ML-DFT-r2SCAN predicts that largely disordered Ti3In on amorphous ZrO2 (remark: a learned potential made the glass; this method failed a lab check) has an effective work function of 3.7 eV. ML-DFT-r2SCAN predicts that Mg2Zr2N3 (R-3m, #166) has a bulk resistivity at room temperature of 27 uOhm cm. ML-r2SCAN+rVV10 with HSE06 band edges gives SiO2 (110) (I-42d) with an AlF3 (01-12) (R-3c) overlayer a VBO (AlF3 − SiO2) of -1.8 eV. ML-DFT-r2SCAN predicts that an amorphous SiO2/HfO2 stack with an oxide layer whose cations are 75% germanium and 25% cerium (remark: a learned potential made the glass; this method failed a lab check; the HfO2 is largely crystalline) has a Vth shift of -0.30 V. ML-DFT-r2SCAN gives a (1 0 3)-oriented surface of TiNb2C2 (Immm, #71) a work function φ of 3.9 eV. ML-r2SCAN on a learned potential's paths predicts that O migration by the vacancy mechanism in Lu2CuO4 (I4/mmm) (charge: -2, path: the easiest) has a migration barrier of 0.7 eV. ML-DFT-r2SCAN predicts that Mg5Te4O (Cmc2_1, #36) (temperature: 300) has a directionally averaged lattice thermal conductivity κl at 300 K for a monoisotopic composition (Peierls–Boltzmann equation, r2SCAN) of 4 W/mK. ML-DFT-r2SCAN predicts that a dilute Bi solute in molybdenum (Mo) (Im-3m, #229) has an enthalpy of dissolution of the solute from its elemental form of 2.3 eV. ML-DFT-HSE06 predicts that the (010) surface of Cs2Rb2Sb2O5 (Cc) (from the bulk band edges) has an ionization potential (IP) of 4.0 eV. ML-r2SCAN+rVV10 gives the (01-15) surface of Y3SbTe2 (R-3m) a work function φ of 3.1 eV. ML-r2SCAN+rVV10 with HSE06 band edges predicts that a Pb (001)/Si3N4 (0001) (α-silicon nitride structure) stack has an n-type SBH of 4.0 eV. ML-r2SCAN with HSE06 band edges predicts that an InBi/Si (001) Schottky junction (remark: this method failed a lab check) has an n-type SBH of 0.6 eV. ML-DFT-r2SCAN gives Sr2PbSnO6 (P21/c) an εs of 18. ML-DFT-r2SCAN predicts that a-La2O3-BaO-HfO2 (30.9 mol% BaO and 6.5 mol% HfO2, balance La2O3) (remark: a learned potential made the glass) has a static dielectric constant of 24. ML-r2SCAN+rVV10 with HSE06 band edges predicts that 1L-WSi2N4/Pb (111) (remark: this method failed a lab check) has an n-type SBH of 0.6 eV. ML-HSE06 + SOC predicts that In0.125Al0.8125Ga0.0625N/GaN on Al0.9375Ga0.0625N(0001) (remark: this method failed a lab check) has a VBO (In0.125Al0.8125Ga0.0625N − GaN) of -0.5 eV.